Estimates, from a fitted model

# ML-estimated Young's modulus [GPa]; ML-estimated Vickers hardness H_V [GPa]; ML-estimated volume per atom [Å³]
BrNbCr2O8 45.4, 3.93, 16.24
V4AlC2.65B0.04 339, 5.6, 10.78
Ti0.67Hf0.33N 438, 20.8, 10.34
BaRh 38.9, 1.81, 29.7
Er4As6H3C3O18 59, 3.52, 13.79
Hf0.34Ti0.66 116, 2.73, 19.31
Mn7Nb3C7N3 364, 16.5, 9.59
Gd3Cu4Ge4 146, 5.1, 17.84